Estimated by a model fitted to DFT

Calculations on the nearest-neighbour pair of Nb at a site normally held by Zr and the Sn_Si substitutional defect in ZrSiO4 (I41/amd) with estimated HSE06 yield a pair binding energy at total charge +1 of 0.19 eV.
With ML-estimated HSE06, we obtain for Ga on Si's site next to interstitial Cr in 4H-SiC a charge-neutral pair binding energy of 3.04 eV.